BaSrCaN2 (space group I4/m) / ML-DFT-r2SCAN / mean electron effective mass 0.44 electron masses
NbIrSn (space group Pnma), (210) slab / ML-DFT-r2SCAN / work function 4.51 eV
Ca2Pt3Al9 (space group C2/c) / ML-DFT-r2SCAN / estimated band gap 0.00 eV
Cs2TlMg2F7 (space group I4/mmm), (102) slab, from the bulk band edges / ML-DFT-r2SCAN / ionization potential 6.17 eV
MgBe4S5 (space group R3m), interchange of one Be atom and one Mg atom, charge: 0 / ML-r2SCAN+rVV10 / energy to exchange two nearby atoms -0.58 eV
lanthanum phosphide (100)/lithium zinc nitride (110) interface / ML-r2SCAN+rVV10 with HSE06 band edges / valence offset (film less substrate) 0.87 eV
titanium nitride (110)/ML α-In2Se3 (octahedral indium down) junction / ML-r2SCAN+rVV10 with HSE06 band edges (remark: this method failed a lab check) / electron barrier -0.15 eV
Zn(0001) on Ti-ended Ti2AlN(0001) (211 MAX structure) / ML-r2SCAN+rVV10 (remark: this method failed a lab check) / work of separation 3.54 J/m²
Cu2MnSnTe4 (space group Pmn21) / ML-r2SCAN+rVV10 / mean electron effective mass 0.42 electron masses
La0.52Hf0.24Al0.24O1.62 glass / ML-DFT-r2SCAN (remark: a learned potential made the glass) / static dielectric constant 20.3
ZrF4 (space group I4/mmm) / ML-r2SCAN+rVV10 (remark: without LO-TO splitting) / highest zone-center phonon frequency 628 cm⁻¹
Ti0.83Ga0.1Nb0.07O1.98 glass / ML-DFT-r2SCAN (remark: a learned potential made the glass) / static dielectric constant 28.8